At the ML-r²SCAN level, non-crystalline Sn0.71Ti0.17Ta0.12O2.06 (remark: a learned potential made the glass) shows an ε_s of 16.4.

According to ML-r²SCAN, the (103) surface of tetragonal Ba2CoN [I4/mcm, no. 140] has an E_surf of 0.51 J m⁻².